Machine-learning estimates, not calculations

ML-r2SCAN+rVV10 predicts that tetragonal Cu$_{2}$ZnSnSe$_{4}$ (100) on top of cubic KMgF$_{3}$ (100) has a separation work of 0.2 J m⁻².
ML-r2SCAN+rVV10 predicts that orthorhombic ZrSi$_{2}$ (001) on top of tetragonal Mo$_{2}$N (001) has a separation work of 2.9 J m⁻².